ML estimates for materials that may not exist

With ML-r2SCAN+rVV10, we obtain for HfGe(100) [Fm-3m] with a cubic PaN(100) overlayer, lattice match 2 (remark: this method failed a lab check) an ideal work of separation of 2.21 J/m².
With ML-r2SCAN, we obtain for triclinic Hf3Cu2RhSeS6 in P-1 (remark: without LO-TO splitting) a highest optical phonon frequency at Γ of 359 cm^-1.
Calculations on the tetragonal LaCuOSe(102)/rhombohedral Sr3P2O8(01-12) interface with ML-r2SCAN+rVV10 with HSE06 band edges yield a valence band offset (LaCuOSe relative to Sr3P2O8) of 3.63 eV.
With ML-r2SCAN+rVV10 with HSE06 band edges, we obtain for N on Se's site in Mg2TeSe in P3m1 (remark: further charges may be stable) a (0/−1) charge transition level above the VBM of 0.41 eV.
Calculations on hexagonal Cr2AlC(0001)/hexagonal CdSe(11-20) with ML-r2SCAN+rVV10 with HSE06 band edges (remark: this method failed a lab check) yield an n-type Schottky barrier of -0.35 eV.
Calculations on the (001) facet of orthorhombic Ca-Mg-Ni compound CaMgNi2 in Pmma with ML-r2SCAN yield a surface energy per unit area of 0.60 J/m².
With ML-r2SCAN, we obtain for the (10-2) surface of CaPtSn4 in P21/m a work function Φ of 3.86 eV.
With ML-r2SCAN, we obtain for the amorphous SiO2/HfO2 interface modified by an oxide layer of 75 at.% Ce and 25 at.% V on a cation basis (remark: a learned potential made the glass; this method failed a lab check; the HfO2 is largely crystalline) a ΔVth of -0.469 V.
Calculations on the W2B–β-Ga2O3(100) interface with ML-r2SCAN yield a specific interfacial energy of 2.29 J/m².
Calculations on migration of the silver interstitial in tetragonal Ba2Ag2NiO2S2 in I4/mmm (ion charge: 1, path: the easiest) with ML-HSE06 on a learned potential's paths yield a barrier height for migration of 0.01 eV.
Calculations on orthorhombic niobium manganese phosphide (NbMnP2) in Pnma with ML-r2SCAN yield a rigidity modulus of 97 GPa.
Calculations on a Sc3Nb gate on a-ZrO2 with ML-r2SCAN (remark: a learned potential made the glass; this method failed a lab check) yield an effective gate work function φm,eff of 3.59 eV.
Calculations on the (310) facet of cubic lanthanum iron gold oxide (LaFe4Au3O12) in Im-3 (from the bulk band edges) with ML-r2SCAN+U yield a valence band maximum below the vacuum level of 6.23 eV.
With ML-r2SCAN, we obtain for the (11-20) facet of trigonal W18CS35 in P3m1 a valence band maximum below the vacuum level of 5.02 eV.
With an ML model of the study of adsorption in HSE06 (starting from r2SCAN's structures), we obtain for the (110) surface of NiAg2Cr in F-43m a HSE06 adsorption energy of S of -2.08 eV.
Calculations on ML ZrS3 on a Ru(0001) electrode with ML-r2SCAN+rVV10 yield an unrelaxed work of separation W_sep of 2.99 J/m².